Machine-learning estimates, not calculations

- bixbyite In2O3 (Ia-3), P_i migration, +3 charge state: ML-predicted HSE06 migration barrier 1.67 eV
- monoclinic HfO2, (Br_O–P_Hf) defect complex: surrogate HSE06 binding energy (positive if they attract) (Br_O(+1) + P_Hf(-1) → Br_O–P_Hf(0)) 1.44 eV
- rhombohedral AlLaO3 (R-3c), Zr_i migration, +4 charge state: ML-estimated HSE06 migration barrier 2.92 eV
- 4H-SiC (P63mc), (P_C–Se_Si) defect complex: ML-estimated HSE06 binding energy (positive if they attract) (Fermi level at the valence band's top) -1.05 eV
- ordered zincblende In0.5Ga0.5As (P-4m2), Co_i migration, +2 charge state: ML-predicted r2SCAN migration barrier 0.45 eV
- beta-Ga2O3 (C2/m), Ti on Ga's site next to interstitial N: ML-estimated HSE06 (remark: shallow levels aren't counted) transition level above valence band (+3/+2) 0.72 eV
- BN (F-43m), (Na_B–Mn_i) defect complex: ML-estimated HSE06 binding energy (positive if they attract) (Na_B(-2) + Mn_i(0) → Na_B–Mn_i(-2)) 1.13 eV
- β-Si3N4 (P63/m), (Nb_Si–O_N) defect complex: ML-HSE06 binding energy (positive if they attract) (Nb_Si(0) + O_N(-1) → Nb_Si–O_N(-1)) 1.48 eV
- HfZrO4 (Pc), P on Hf's site next to Sc on Hf's site, an ordered alloy: surrogate HSE06 binding energy (positive if they attract) (between neutral defects) 4.08 eV
- 2H-MoS2 (P63/mmc), La on Mo's site next to Lu on Mo's site: ML-HSE06 (remark: shallow levels aren't counted) transition level above valence band (-1/-2) 0.77 eV
- TiO2 (P42/mnm), Fe migration by the vacancy mechanism, rutile, on Ti's site, paired with a vacancy of Ti, charge -5: estimated r2SCAN migration barrier 1.64 eV
- Si, (Al_Si–Au_Si) defect complex: ML-predicted HSE06 binding energy (positive if they attract) (Al_Si(-1) + Au_Si(+1) + h⁺ → Al_Si–Au_Si(+1)) 1.27 eV
- GaN, (Mn_Ga–Mo_Ga) defect complex: estimated HSE06 (remark: shallow levels aren't counted) transition level above valence band (+1/0) 1.83 eV
- AlN, (As_N–Li_Al) defect complex: ML-estimated HSE06 (remark: shallow levels aren't counted) transition level above valence band (+1/0) 1.93 eV
- tetragonal ZrO2 (P42/nmc), Pt_i migration, neutral: surrogate r2SCAN migration barrier 1.51 eV
- corundum Al2O3 (R-3c), Zr_i migration, neutral: ML-r2SCAN migration barrier 2.2 eV
- rutile GeO2 (P42/mnm), (La_Ge–Mg_Ge) defect complex: surrogate HSE06 binding energy (positive if they attract) (between neutral defects) 1.73 eV
- low quartz (SiO2), (O_Si–Cu_i) defect complex: ML-estimated HSE06 (remark: shallow levels aren't counted) transition level above valence band (+2/+1) 0.73 eV
- A-La2O3, (F_O–Zn_La) defect complex: estimated HSE06 binding energy (positive if they attract) (Fermi level at the conduction band's bottom) 0.25 eV
- Ge, (Pd_Ge–Ni_i) defect complex: ML-estimated HSE06 binding energy (positive if they attract) (Pd_Ge(0) + Ni_i(0) → Pd_Ge–Ni_i(0)) 0.51 eV
- rutile SnO2 (P42/mnm), As on O's site next to Cu on Sn's site: ML-estimated HSE06 (remark: shallow levels aren't counted) transition level above valence band (0/-1) 2.46 eV
- C (Fd-3m), (Al_C–Cl_i) defect complex: ML-estimated HSE06 binding energy (positive if they attract) (Fermi level at the conduction band's bottom) 0.34 eV
- bulk 2H-WS2 (P63/mmc), As_i migration, -1 charge state: surrogate r2SCAN migration barrier 0.84 eV
- ZnGaInO4 (P2/m), (Li_In–Y_Ga) defect complex, ordered arrangement of the alloy atoms: ML-estimated HSE06 binding energy (positive if they attract) (Li_In(-2) + Y_Ga(0) → Li_In–Y_Ga(-2)) 0.2 eV